SrMn2F6 (P-31m) was studied in ML-r2SCAN+U, where its in-plane electron effective mass m*ab equals 0.54 m₀. Zr6PtSn2 (P-62m) was studied in ML-r2SCAN, where its ħω_p (max) equals 5.69 eV. ordered Rb2Si0.5Ge0.5Se3 (P1) was studied in ML-r2SCAN+rVV10 shifted to the HSE06 gap, where its direct absorption coefficient at 589 nm equals 0.0 per μm. ordered Hf0.875Zr0.125O2 (P-1) was studied in ML-r2SCAN shifted to the HSE06 gap, where its threshold energy for direct absorption of 10 per micrometer equals 6.39 eV. In4Ir5Si (P4/mmm) was studied in ML-r2SCAN, where its ε2^inter(5 eV) equals 9.0. Within ML-r2SCAN+U+rVV10, CrIn2H6 (P-1) is found to have a Curie–Weiss temperature of -82 K. BaMgZnSb3 (P21/m) was studied in ML-r2SCAN+rVV10, where its real dielectric function ε1(633 nm) equals 9.3. C30H48O (P1) was studied in ML-r2SCAN, where its max. phonon frequency equals 3174 cm^-1.